Surrogate-model predictions for real and hypothetical materials (not simulated directly)

[ML-HSE06 hybrid DFT] cubic barium fluoride (BaF₂) (Fm3̄m, no. 225), lithium interstitial (Liᵢ) (remark: further charges may be stable): transition level above valence band (+1/0) = 7.95 eV
[ML-r²SCAN with HSE06 band edges] orthorhombic disilver trioxide (Ag₂O₃) (Fdd2, no. 43), fluorine-for-oxygen substitution (F_O) (remark: further charges may be stable): transition level above valence band (+1/0) = 1.41 eV
[ML-r²SCAN with HSE06 band edges] triclinic ordered Ca₅Zn₀.₅Cd₀.₅Te₅Se (P1, no. 1), vacant tellurium site (Va_Te) (remark: further charges may be stable): transition level above valence band (+1/0) = 1.44 eV
[ML-HSE06 hybrid DFT] rhombohedral InGaO₃ (R3̄, no. 148), silicon-for-indium substitution (Si_In) (remark: further charges may be stable): transition level above valence band (+1/0) = 3.43 eV
[ML-DD-RSH-CAM] triclinic NiV₂Te₂O₁₀ (P1̄, no. 2), oxygen self-interstitial (Oᵢ) (remark: further charges may be stable): transition level above valence band (+1/0) = 1.55 eV
[ML-r²SCAN with HSE06 band edges] orthorhombic SrSb₂S₄ (Pnma, no. 62), barium-for-sulfur substitution (Ba_S) (remark: further charges may be stable): transition level above valence band (+1/0) = 1.35 eV
[ML-HSE06 hybrid DFT] tetragonal MgBeTe₂ (I4̄2d, no. 122), magnesium self-interstitial (Mgᵢ) (remark: further charges may be stable): transition level above valence band (+1/0) = 2.31 eV
[ML-HSE06 hybrid DFT] hexagonal gallium(III) nitride (GaN) (P6₃mc, no. 186), cerium-for-gallium substitution (Ce_Ga) (remark: further charges may be stable): transition level above valence band (+1/0) = 2.33 eV
[ML-HSE06 hybrid DFT] rhombohedral gallium(III) oxide (Ga₂O₃) (R3̄c, no. 167), tin-for-gallium substitution (Sn_Ga) (remark: further charges may be stable): transition level above valence band (+1/0) = 4.62 eV
[ML-HSE06 hybrid DFT] Ag2GaBiO4 (P-3m1), Ag on Ga's site (remark: further charges may be stable): transition level above valence band (+1/0) = 0.11 eV
[ML-DD-RSH-CAM] WMnSe4 (P-6m2), interstitial H (remark: further charges may be stable): transition level above valence band (+1/0) = 0.71 eV
[ML-HSE06 hybrid DFT] Be2GeSiAs4 (I-4), As vacancy (remark: further charges may be stable): transition level above valence band (+1/0) = 0.41 eV
[ML-HSE06 hybrid DFT] rhombohedral CuRhO₂ (R3̄m, no. 166), hydrogen interstitial (Hᵢ) (remark: further charges may be stable): transition level above valence band (+1/0) = 0.60 eV
[ML-HSE06 hybrid DFT] monoclinic Rb₂Cu₂ZrS₄ (C2/m, no. 12), aluminum-for-copper substitution (Al_Cu) (remark: further charges may be stable): transition level above valence band (+1/0) = 0.95 eV
[ML-r²SCAN with HSE06 band edges] rhombohedral lithium hexafluorotantalate (LiTaF₆) (R3̄, no. 148), vacant fluorine site (Va_F) (remark: further charges may be stable): transition level above valence band (+1/0) = 6.78 eV
[ML-HSE06 hybrid DFT] BeZnSi2P4 (I-4), Al on Be's site (remark: further charges may be stable): transition level above valence band (+1/0) = 1.94 eV
[ML-HSE06 hybrid DFT] Pb3ZrTi2O9 (Pmm2), Th on Pb's site (remark: further charges may be stable): transition level above valence band (+1/0) = 3.17 eV
[ML-DD-RSH-CAM] orthorhombic LaZnInS₃ (Pnma, no. 62), zirconium-for-lanthanum substitution (Zr_La) (remark: further charges may be stable): transition level above valence band (+1/0) = 1.41 eV
[ML-DD-RSH-CAM] hexagonal actinium trichloride (AcCl₃) (P6₃/m, no. 176), oxygen-for-chlorine substitution (O_Cl) (remark: further charges may be stable): transition level above valence band (+1/0) = 2.48 eV
[ML-HSE06 hybrid DFT] orthorhombic strontium magnesium tantalate (Sr₃MgTa₂O₉) (Pmm2, no. 25), zirconium-for-tantalum substitution (Zr_Ta) (remark: further charges may be stable): transition level above valence band (+1/0) = 0.47 eV
[ML-r²SCAN with HSE06 band edges] monoclinic ordered TlInSe₁.₅S₀.₅ (C2, no. 5), indium antisite on the thallium site (In_Tl) (remark: further charges may be stable): transition level above valence band (+1/0) = 0.74 eV
[ML-r²SCAN+rVV10 with HSE06 band edges] Ba2InAsS5 (Cmc21), Fe on S's site (remark: further charges may be stable): transition level above valence band (+1/0) = 1.04 eV
[ML-r²SCAN+rVV10 with HSE06 band edges] cubic Y₃Au₃Bi₄ (I4̄3d, no. 220), lanthanum-for-yttrium substitution (La_Y) (remark: further charges may be stable): transition level above valence band (+1/0) = 0.02 eV
[ML-r²SCAN+rVV10 with HSE06 band edges] MgSe (P63mc), F on Se's site (remark: further charges may be stable): transition level above valence band (+1/0) = 2.95 eV